# Properties predicted by machine learning for known or invented materials

ML α-In2Se3 (octahedral In down) contacted by Sb(01-12) was studied in ML-r2SCAN+rVV10 with HSE06 band edges (remark: this method failed a lab check), where its electron barrier equals -0.41 eV.

ML MoS2 contacted by NiTe2 was studied in ML-r2SCAN+rVV10 with HSE06 band edges (remark: this method failed a lab check), where its electron barrier equals 0.54 eV.

Within ML-r2SCAN+rVV10 with HSE06 band edges, ML MoSi2N4 contacted by AuIn2(111) (remark: this method failed a lab check) is found to have an electron barrier of 0.26 eV.

ML PdSe2 contacted by Ca2N was studied in ML-r2SCAN+rVV10 with HSE06 band edges (remark: this method failed a lab check), where its electron barrier equals 0.94 eV.

ML Bi2Se3 contacted by Ti2CCl2 was studied in ML-r2SCAN+rVV10 with HSE06 band edges (remark: this method failed a lab check), where its electron barrier equals -0.57 eV.

Within ML-r2SCAN+rVV10 with HSE06 band edges, ML ZrS3 contacted by CoSi2(111) (remark: this method failed a lab check) is found to have an electron barrier of 0.39 eV.

Within ML-r2SCAN+rVV10 with HSE06 band edges, ML WS2 contacted by In(101) (remark: this method failed a lab check) is found to have an electron barrier of 0.35 eV.

Within ML-r2SCAN+rVV10 with HSE06 band edges, ML MoTe2 contacted by Ag(111) (remark: this method failed a lab check) is found to have an electron barrier of 0.42 eV.

ML h-BN contacted by Pt3Sn(111) was studied in ML-r2SCAN+rVV10 with HSE06 band edges (remark: this method failed a lab check), where its electron barrier equals 3.64 eV.

ML InSe contacted by TiSe2 was studied in ML-r2SCAN+rVV10 with HSE06 band edges (remark: this method failed a lab check), where its electron barrier equals 1.34 eV.

ML GaSe contacted by Ni(111) was studied in ML-r2SCAN+rVV10 with HSE06 band edges (remark: this method failed a lab check), where its electron barrier equals 0.86 eV.

ML h-BN contacted by Ru(11-20) was studied in ML-r2SCAN+rVV10 with HSE06 band edges (remark: this method failed a lab check), where its electron barrier equals 2.25 eV.